Output of a DFT surrogate for known or invented materials (not simulated directly):

Crystal, Space group, System, Theory, Remark, Result
"non-crystalline hafnium boron oxynitride (B/(Hf+B) = 0.23, N/(N+O) = 0.35)", -, -, ML-r2SCAN with HSE06's shift, a learned potential made the glass; this method failed a lab check, estimated Tauc gap 3.73 eV
YGdTeO₆, P-31c, -, ML-r²SCAN, -, mean lattice thermal conductivity with one isotope of each element at 300 K by the Boltzmann equation in r2SCAN 7.0 W/(m K)
ordered BaDyZn₅Sn₁.₅Ge₁.₅, P3m1, -, ML-r²SCAN, -, resistivity at 300 K 61 μΩ cm
Zn₂FeTa₂O₈, C2/c, -, ML-r2SCAN+U, without LO-TO splitting, highest zone-center phonon 839 cm-1
ordered Na₀.₇₅Li₀.₂₅AlTe₂ (110) surface, P-4, from the bulk band edges, ML-r2SCAN+rVV10, -, ionization potential 5.57 eV
ZnMg₂Ag₂, I4/mmm, -, ML-r²SCAN, -, formation energy -0.12 eV/atom
"Ag(111) [Fm-3m]/CdCN₂(01-12) [R-3m] interface, lattice match 2", -, -, ML-r2SCAN+rVV10 with HSE06 band edges, this method failed a lab check, electron barrier 2.15 eV
non-crystalline Ge₀.₇₃Sc₀.₁₄Sr₀.₁₃O₁.₈, -, -, ML-HSE06, a learned potential made the glass, estimated gap with tail states 4.72 eV
KAuTe₃ (010) surface, C2/c, -, ML-r2SCAN+rVV10, -, ionization potential 4.41 eV
HfSe₂ monolayer contacted by IrTe₂, -, -, ML-r2SCAN+rVV10 with HSE06 band edges, this method failed a lab check, electron barrier 0.30 eV
V(100) [Im-3m]/TlSbTe₂(0001) [R-3m] interface, -, -, ML-r2SCAN+rVV10 with HSE06 band edges, this method failed a lab check, electron barrier -0.18 eV
Sr₂Ti₃Be₆Nb₄FeO₂₄, Cm, -, ML-r2SCAN+U, without LO-TO splitting, highest zone-center phonon 963 cm-1
Rb4LuAlB2O8, F-43m, -, ML-HSE06+D3, -, estimated band gap 5.12 eV
Sn5Tc2O12, C2/c, -, ML-r²SCAN, -, bulk modulus 79 GPa
amorphous Y83C17 oxide, -, -, ML-r2SCAN+rVV10, a learned potential made the glass, Young's modulus 107 GPa
Li3Mg6AlGa4Ni2S17, C2/c, -, ML-r2SCAN+rVV10, -, formation energy -1.24 eV/atom
SrCuScSe₃, P2₁/m, bromine on the strontium site, ML-HSE06, further charges may be stable, transition level above valence band (+1/0) 0.41 eV
TiWFe₄Al₂, I4₁/amd, -, ML-r²SCAN, -, hole mass 0.79 m_e
Re₂P–diamond(110) interface, -, -, ML-r²SCAN, -, interface energy 4.05 J/m²
Pd₈Pt₂Te, C2/m, -, ML-r²SCAN, -, plasma frequency 3.32 eV
Na₂CaO₂, Cm, T = 300 K, ML-r²SCAN, -, isotopically pure lattice thermal conductivity 4.8 W/(m K)
BeAlI₃ (5-1-43) surface, R-3, -, ML-r2SCAN+U+rVV10, -, ionization potential 5.62 eV
Tl₃In₅Se₈, P422, -, ML-r²SCAN, -, estimated band gap 0.72 eV
non-crystalline Si₀.₇₁Y₀.₁₉Li₀.₁O₁.₇₅, -, -, ML-r2SCAN+rVV10, a learned potential made the glass, Young's modulus 73 GPa
PtTe₂ monolayer contacted by Cr(110), -, -, ML-r2SCAN+rVV10 with HSE06 band edges, this method failed a lab check, electron barrier 1.03 eV
Si₂PoO₆ (001) surface, C2/c, -, ML-r²SCAN, -, ionization potential 6.35 eV
SrSc₂SiO₆, P-1, -, ML-DD-RSH-CAM with spin-orbit coupling, -, estimated band gap 7.94 eV
BaCu₅GaP₂, P4/mmm, -, ML-r²SCAN, -, bulk modulus 82 GPa
I4/mmm Ba3In2O6(001) on R-3m Al4C3(0001), -, -, ML-r2SCAN+rVV10, this method failed a lab check, work of separation 1.20 J/m²
AgMg(110) deposited on LaScO₃(001) (orthorhombic perovskite structure), -, -, ML-r2SCAN+rVV10 with HSE06 band edges, -, electron barrier 1.89 eV
orthorhombic In₂W₃O₁₂, -, "interchange of one In atom and one W atom, charge: 0", ML-r²SCAN, -, energy to exchange two nearby atoms 4.91 eV
AgMgRhF₆, P-31c, -, ML-HSE06, -, estimated band gap 4.03 eV